Estimates for ideal, clean interfaces

rhombohedral ZnSnF6(01-12) on top of rhombohedral LaAlO3(11-20) / ML-predicted r²SCAN+rVV10 / work per unit area to separate the interface into two free surfaces 1.4 J/m^2
orthorhombic YSi(001) on top of cubic LaH2(111) / ML-predicted r²SCAN+rVV10 / work per unit area to separate the interface into two free surfaces 1.4 J/m^2
fcc Cu(100) on top of cubic Laves phase NdPt2(110) / ML-predicted r²SCAN+rVV10 / work per unit area to separate the interface into two free surfaces 2.9 J/m^2
cubic CsPbF3(100) on top of Nowotny–Juza LiZnN(100) / ML-predicted r²SCAN+rVV10 / work per unit area to separate the interface into two free surfaces 1 J/m^2
Pnnm CrB4(100) on Fm-3m ErSb(100) / ML-predicted r²SCAN+rVV10 / work per unit area to separate the interface into two free surfaces 2.6 J/m^2
A15 Nb3Te(100) on top of α-Al(111) / ML-predicted r²SCAN+rVV10 / work per unit area to separate the interface into two free surfaces 3 J/m^2
tetragonal TiAl(001) on top of cubic Fe4N(100) / ML-predicted r²SCAN+rVV10 / work per unit area to separate the interface into two free surfaces 4.8 J/m^2
cubic BAs(110) on top of monoclinic Pb2O3(10-1) / ML-predicted r²SCAN+rVV10 / work per unit area to separate the interface into two free surfaces 2.4 J/m^2
oP10-CrB4(100) on top of tetragonal NbAs(001) / ML-predicted r²SCAN+rVV10 / work per unit area to separate the interface into two free surfaces 5.3 J/m^2
ε-GaSe(0001) on top of orthorhombic MgTi2O5(001) / ML-predicted r²SCAN+rVV10 / work per unit area to separate the interface into two free surfaces 0.3 J/m^2
P-62m TaN(10-10) on R-3m Ba3As2O8(01-12) / ML-predicted r²SCAN+rVV10 (remark: this method failed a lab check: work of separation) / work per unit area to separate the interface into two free surfaces 1.3 J/m^2
cubic SrS(100) on top of hexagonal SrCuAs(10-10) / ML-predicted r²SCAN+rVV10 / work per unit area to separate the interface into two free surfaces 0.9 J/m^2
I4/mcm W2B(001) on P4/nmm ZrSiS(001) / ML-predicted r²SCAN+rVV10 / work per unit area to separate the interface into two free surfaces 2.9 J/m^2
Cu3Au-type VIr3(111) on top of trigonal BaMg2As2(0001) / ML-predicted r²SCAN+rVV10 (remark: this method failed a lab check: work of separation) / work per unit area to separate the interface into two free surfaces 1.8 J/m^2
tetragonal TaP(101) on top of cubic NiAl(110) / ML-predicted r²SCAN+rVV10 / work per unit area to separate the interface into two free surfaces 2.8 J/m^2
Fm-3m InTe(100) on Pmmn Cu3Ge(100) / ML-predicted r²SCAN+rVV10 / work per unit area to separate the interface into two free surfaces 1.1 J/m^2
cubic Fe3O4(100) on top of cubic RuSe2(100) / ML-predicted r²SCAN+rVV10 (remark: this method failed a lab check: work of separation) / work per unit area to separate the interface into two free surfaces 1.5 J/m^2
Al(001)/TiB(210) interface / ML-predicted r²SCAN+rVV10 (remark: this method has passed no lab check, and failed one on pairs that react) / reversible work per unit area to separate the interface into two free surfaces 3.3 J/m^2
Sb(0001)/YSi(010) interface / ML-predicted r²SCAN+rVV10 (remark: this method has passed no lab check, and failed one on pairs that react) / reversible work per unit area to separate the interface into two free surfaces 1.2 J/m^2
B2 YbIn(100) on top of cubic LaRu2(100) / ML-predicted r²SCAN+rVV10 / work per unit area to separate the interface into two free surfaces 3.1 J/m^2
cubic ZnGa2O4(111) on top of orthorhombic ZnCl2(110) / ML-predicted r²SCAN+rVV10 / work per unit area to separate the interface into two free surfaces 1.5 J/m^2
tetragonal ZnGa2Te4(100) on top of h-YInO3(10-10) / ML-predicted r²SCAN+rVV10 / work per unit area to separate the interface into two free surfaces 0.4 J/m^2
L12-ordered CuAu3(100) on top of monoclinic Pt3Si(110) / ML-predicted r²SCAN+rVV10 / work per unit area to separate the interface into two free surfaces 3.1 J/m^2
tetragonal Nb3B2(110) on top of tetragonal BAsO4(100) / ML-predicted r²SCAN+rVV10 (remark: this method failed a lab check: work of separation) / work per unit area to separate the interface into two free surfaces 4.1 J/m^2